Task: estimate the ML-r²SCAN+rVV10 with HSE06 band edges result for the Sr₃Sn₂O₇(100)/SrSe(100) heterojunction.
Answer: band offset VBM(Sr₃Sn₂O₇) − VBM(SrSe) -1.8 eV

Q: What does ML-r²SCAN+rVV10 with HSE06 band edges give for the Mg₂Si(111)/Ca₄As₂O(001) heterojunction?
A: The band offset VBM(Mg₂Si) − VBM(Ca₄As₂O) is 0.9 eV.

Task: estimate the ML-r²SCAN+rVV10 with HSE06 band edges result for the Lu₂SiO₅(20-1)/SrGd₂O₄(001) heterojunction (remark: 4f levels left out).
Answer: band offset VBM(Lu₂SiO₅) − VBM(SrGd₂O₄) -0.7 eV

Task: estimate the ML-r²SCAN+rVV10 with HSE06 band edges result for the CsAuCl₃(001)/AgTcO₄(001) heterojunction.
Answer: band offset VBM(CsAuCl₃) − VBM(AgTcO₄) 1.7 eV

Q: What does ML-r²SCAN+rVV10 with HSE06 band edges give for the AlInP₂(100) [zincblende (110)]/Mg₂Sn(110) heterojunction?
A: The band offset VBM(AlInP₂) − VBM(Mg₂Sn) is -1.3 eV.

Q: What does ML-r²SCAN+rVV10 with HSE06 band edges give for Pnma GeS(100) on F-43m CdSe(110), fit 2?
A: The band offset VBM(GeS) − VBM(CdSe) is 0.9 eV.

Task: estimate the ML-r²SCAN+rVV10 with HSE06 band edges result for the RbI(100)/SrMg₂N₂(0001) heterojunction.
Answer: band offset VBM(RbI) − VBM(SrMg₂N₂) -2.6 eV

Task: estimate the ML-r²SCAN+rVV10 with HSE06 band edges result for P-3m1 Ag2BaS2(0001) on P63/mmc MoTe2(0001).
Answer: band offset VBM(Ag₂BaS₂) − VBM(MoTe₂) 0.0 eV

Q: What does ML-r²SCAN+rVV10 with HSE06 band edges give for the La₂O₂S(0001)/SrBi₂Ta₂O₉(100) heterojunction?
A: The band offset VBM(La₂O₂S) − VBM(SrBi₂Ta₂O₉) is 0.9 eV.

Task: estimate the ML-r²SCAN+rVV10 with HSE06 band edges result for the NdPdBi(110)/Cu₂CdGeTe₄(001) heterojunction (remark: 4f levels left out).
Answer: band offset VBM(NdPdBi) − VBM(Cu₂CdGeTe₄) 0.6 eV

Task: estimate the ML-r²SCAN+rVV10 with HSE06 band edges result for the BaNb₂O₆(021)/Sc₂O₂S(0001) heterojunction.
Answer: band offset VBM(BaNb₂O₆) − VBM(Sc₂O₂S) -2.1 eV

Q: What does ML-r²SCAN+rVV10 with HSE06 band edges give for the YScO₃(001)/Mg₃NF₃(100) heterojunction, coincidence cell 2?
A: The band offset VBM(YScO₃) − VBM(Mg₃NF₃) is -0.6 eV.

Task: estimate the ML-r²SCAN+rVV10 with HSE06 band edges result for the BaAl₂O₄(0001)/KCl(100) heterojunction.
Answer: band offset VBM(BaAl₂O₄) − VBM(KCl) 0.6 eV

Task: estimate the ML-r²SCAN+rVV10 with HSE06 band edges result for Pm-3m TlCl(110) on I4/mmm SnF4(001), fit 2.
Answer: band offset VBM(TlCl) − VBM(SnF₄) 5.5 eV

Q: What does ML-r²SCAN+rVV10 with HSE06 band edges give for the Ba₅Sb₄(100)/GaSb(110) heterojunction?
A: The band offset VBM(Ba₅Sb₄) − VBM(GaSb) is -0.4 eV.

Q: What does ML-r²SCAN+rVV10 with HSE06 band edges give for the hexagonal BN(0001)/Ga₂Te₅(121) heterojunction?
A: The band offset VBM(BN) − VBM(Ga₂Te₅) is -1.2 eV.